formula, method, remark, work of separation [J/m²]
ZnSe(110)/CdO(100) interface, ML-r²SCAN+rVV10, this method failed a lab check, 0.59
VN(100)/LaSF(001) interface, ML-r²SCAN+rVV10, this method failed a lab check, 0.77
triclinic HfZrO₄(110) [baddeleyite (110)]/Ca₂GeO₄(010) interface, ML-r²SCAN+rVV10, this method failed a lab check, 1.95
P-6m2 WN(10-12) on Fd-3m Si(111), ML-r²SCAN+rVV10, this method failed a lab check, 3.84
I41/amd MoB(001) on P63/mmc MoTe2(0001), ML-r²SCAN+rVV10, this method failed a lab check, 0.92
Cmcm ZrSi(010) on P21 HfZrO4(001) [ferroelectric hafnia (100)], ML-r²SCAN+rVV10, this method failed a lab check, 1.54
LaYO₃(100)/WSi₂(101) interface, ML-r²SCAN+rVV10, this method failed a lab check, 1.81
KCl(100)/SnSe(100) (Pnma) interface, ML-r²SCAN+rVV10, this method failed a lab check, 0.25
VFeSb(110)/Te₂SO₇(010) interface, ML-r²SCAN+rVV10, this method failed a lab check, 0.70
CaS(100)/CsCl(100) interface, ML-r²SCAN+rVV10, this method failed a lab check, 0.39
VN(100)/Sr₂Nb₂O₇(010) interface, ML-r²SCAN+rVV10, this method failed a lab check, 0.90
BaS(100)/InSb(111)A interface, ML-r²SCAN+rVV10, this method failed a lab check, 0.56